ML-r2SCAN+rVV10 predicts that P-3m1 Ge2Sb2Te5(0001) on P4mm BaTiO3(100), fit 2 (remark: this method failed a lab check) has a work of separation of 0.39 J/m².

an ML model of a learned potential predicts that amorphous Mg49Al23Ni19Ti9 oxide has a density of 3.26 g/cm³.

ML-r2SCAN with HSE06 band edges predicts that interstitial V in V2Ag2WS11 (Cmcm) (in the growth that favours it most) (remark: further charges may be stable) has a formation energy with Fermi level in mid gap of 2.66 eV.

ML-DFT (r2SCAN) predicts that SiO<sub>2</sub>–Al<sub>2</sub>O<sub>3</sub>–Ta<sub>2</sub>O<sub>5</sub> glass (78 mol% SiO<sub>2</sub>, 12.8 mol% Al<sub>2</sub>O<sub>3</sub>, 9.1 mol% Ta<sub>2</sub>O<sub>5</sub>) (remark: a learned potential made the glass) has a formation energy of -2.94 eV/atom.

ML-DFT (r2SCAN) gives amorphous Co69Hf14Si17 (remark: a learned potential made the glass) a formation energy of -0.18 eV/atom.

ML-DFT (r2SCAN) predicts that the Ti<sub>3</sub>Ga–a-HfO<sub>2</sub> interface (remark: a learned potential made the glass) has a unrelaxed work of separation of 3.42 J/m².

ML-DFT (r2SCAN) gives SnPdAgS<sub>4</sub> (R-3m) a plasma frequency of 2.32 eV.

ML-DFT (r2SCAN) predicts that a single Au ↔ Ba site swap in GaAu<sub>3</sub>BaS<sub>4</sub> (P4/nmm) (charge: 0) has an energy to exchange two nearby atoms of 2.46 eV.

ML-r2SCAN+D4 predicts that RuSe2 (Im-3) has a static permittivity of 21.2.

ML-DFT (r2SCAN) gives TiSb<sub>2</sub> in contact with Cd<sub>2</sub>SeTe(110) an interface energy of 0.64 J/m².

ML-DFT (r2SCAN) predicts that the (001) face of CuHfGe<sub>2</sub> (P4/nmm) has a surface energy of 1.63 J/m2.

ML-r2SCANh predicts that La2AgCuO2S2 (P-4m2) has an energy of formation of -2.30 eV/atom.

ML-r2SCAN+rVV10 gives Bi<sub>3</sub>Ga<sub>4</sub>Al<sub>2</sub>Sb<sub>3</sub> (P-4m2) a mean electron mass of 0.050 m_e.

ML-r2SCAN with HSE06 band edges gives MoB in contact with InAlAs<sub>2</sub>(001) (remark: this method failed a lab check) an electron barrier of 0.63 eV.

ML-HSE06 with spin–orbit coupling gives In0.3125Ga0.6875As/Zn0.9375Mg0.0625Se on InP(001) (remark: this method failed a lab check) an electron barrier from the first layer into the second of 0.57 eV.

ML-r2SCAN+rVV10 gives bilayer Al3Te4 (remark: this method failed a lab check) a work of separation of 0.241 J/m².